Output of a DFT surrogate for real and hypothetical materials (not simulated directly)

Ba₂CaWO₆(112) covered by PaAs₂(001) was studied in ML-r²SCAN+rVV10 (remark: this method failed a lab check), where its work of separation per unit area equals 1.22 J m⁻². Within ML-r²SCAN+rVV10, RbErS₂(101̄1) covered by InS(010) (remark: this method failed a lab check) is found to have a work of separation per unit area of 0.56 J m⁻². CdZnTe₂(100) [zincblende (110)] covered by PtCoO₂(0001) was studied in ML-r²SCAN+rVV10 (remark: this method failed a lab check), where its work of separation per unit area equals 2.78 J m⁻². Within ML-r²SCAN+rVV10, CaTe(100) covered by TbAs(100) (remark: this method failed a lab check) is found to have a work of separation per unit area of 0.71 J m⁻². R-3m NaTmS2(10-14) on Immm Ti3B4(001) was studied in ML-r²SCAN+rVV10 (remark: this method failed a lab check), where its work of separation per unit area equals 1.44 J m⁻². InAs(110) covered by SrF₂(110), lattice match 3 was studied in ML-r²SCAN+rVV10 (remark: this method failed a lab check), where its work of separation per unit area equals 0.51 J m⁻². Fm-3m TiN(100) on Pn-3m SiRu2N4(100) was studied in ML-r²SCAN+rVV10 (remark: this method failed a lab check), where its work of separation per unit area equals 2.71 J m⁻². Within ML-r²SCAN+rVV10, CdAs₂(110) covered by Ge(110) (remark: this method failed a lab check) is found to have a work of separation per unit area of 1.12 J m⁻². Within ML-r²SCAN+rVV10, Pnma LaRhO3(001) on Pnma MoO3(100) (remark: this method failed a lab check) is found to have a work of separation per unit area of 1.04 J m⁻². Within ML-r²SCAN+rVV10, SrTa₂O₆(001) covered by FeAs₂(010) (remark: this method failed a lab check) is found to have a work of separation per unit area of 0.57 J m⁻². Within ML-r²SCAN+rVV10, Ag₂ZnSnS₄(001) covered by TaAs₂(201̄) (remark: this method failed a lab check) is found to have a work of separation per unit area of 0.67 J m⁻². Within ML-r²SCAN+rVV10, RbO(011) covered by Ca(100) (remark: this method failed a lab check) is found to have a work of separation per unit area of 0.19 J m⁻².